Surrogate-model predictions

When an extra Fe atom between lattice sites directly beside one H atom in an interstitial position in diamond cubic Si in Fd-3m is calculated with ML-estimated HSE06, the binding energy when E_F lies at mid-gap is 1.07 eV.
We ran ML-estimated HSE06 on a complex of an I atom occupying a N site and Se replacing a N atom in wurtzite GaN in P63mc and found that its energy gain upon I_N(0) + Se_N(+1) → I_N–Se_N(+1) is 0.01 eV.
When the As_N-Sr_Al complex in wurtzite AlN is calculated with ML-predicted HSE06, the Fermi-level-dependent binding energy at the valence band's top is 2.34 eV.
We ran surrogate HSE06 on arsenic at an oxygen site next to phosphorus substituting for silicon in low quartz (SiO2) and found that its binding energy evaluated at mid-gap is 2.33 eV.